In place of calculations or measurements, all entries below give a machine-learned model's estimate of what the named method would yield. Some random noise has been added.

Entry for S on the Ge sublattice at the interface of TiPt3 on Ge(001) (remark: an idealized interface): estimated r2SCAN interface segregation energy (referenced to the dopant inside the semiconductor, negative if the best interface site attracts it) = -0.7 eV.
For the energy of segregation (dopant at the optimal interface site minus dopant in the semiconductor) of Be on a host lattice site at the interface that Si(110) forms with ScGe (CrB type) (remark: an idealized interface), estimated r2SCAN yields -2.10 eV.
Q: What is the estimated r2SCAN interfacial segregation energy (energy at the preferred interface site, taking the semiconductor interior as zero) for the Sb-on-Si substitution at the boundary between Si(001) and a film of WB (remark: an idealized interface)? A: about -0.5 eV.
We consider the amorphous ScTaO4/SiGe(001) interface with Na at an interstitial site (remark: an idealized interface; a learned potential made the glass), for which the estimated r2SCAN dopant segregation energy (best interface site relative to the semiconductor interior, negative if the interface is preferred) is -3.2 eV.
Property: interface segregation energy (lowest-energy interface site minus semiconductor bulk site); system: substitutional N on the Si site at the ZrVSi (relaxed from COD 9008332)/SiGe(001) interface (remark: an idealized interface); estimated r2SCAN value: -2.96 eV.
At the estimated r2SCAN level, the bulk-to-interface transfer energy (dopant energy at the best interface site minus that in the semiconductor) for Bi occupying one Si site at the plane of contact between Rh2Si and SiGe(001) (remark: an idealized interface) is -1.35 eV.
